# A fitted model's guesses (not calculations)

La3Ni4Sn2 in P-3m1 / ML-DFT-r2SCAN / cohesive energy with spin-orbit coupling: 4.43 eV/atom
tantalum trialuminide (TaAl3) in R-3m / ML-DFT-r2SCAN / resistivity times mean free path along best axis: 34.7 ×10⁻¹⁶ Ω m²